Estimates from a network trained on simulations

Task: estimate the ML-DFT (r2SCAN) result for InLaOSe2 (#39) (remark: without LO-TO splitting).
Answer: highest zone-center phonon frequency 451 cm⁻¹